Estimated by a model fitted to DFT

Compound; Method; Remark; Result
Hf3AlN(001)/trigonal La2O3(0001); ML-r2SCAN+rVV10; this method failed a lab check: work of separation; work of interfacial separation 1.66 J/m2
Pb(001) on TiB(101) (FeB structure); ML-r2SCAN+rVV10; this method has passed no lab check, and failed one on pairs that react; work of separation (WoS) 1.82 J/m2
Pm-3m NbRh3(100) on P6/mmm YCu5(10-10); ML-r2SCAN+rVV10; -; work of interfacial separation 3.91 J/m2
Sn(110)/In(101); ML-r2SCAN+rVV10; -; work of interfacial separation 1 J/m2